# Machine-learning estimates for materials that may not exist

At the ML-r²SCAN+rVV10 level, a Pnma CaZrO3 (100)/F-43m ZnS (100) stack (remark: this method failed a lab check) shows a separation work of 1.16 J m⁻².
At the ML-r²SCAN+rVV10 level, I4/mmm In(101) on I41md NbAs(103) (remark: this method failed a lab check) shows a separation work of 1.37 J m⁻².